Calculated results with some random noise added

- YOF (R-3m), W migration by the interstitial mechanism, rhombohedral, charge +2: approximate HSE06 (remark: In r2SCAN the search met a form with two or more host atoms on other elements' sites, 3.1 eV under the path's top) (0 0 1) in-plane migration barrier 4.49 eV
- bulk 2H-MoS2 (No. 194), interstitial nitrogen diffusion, q=0, unpaired electrons: 1: approximate HSE06 (0 0 1) in-plane migration barrier 2.05 eV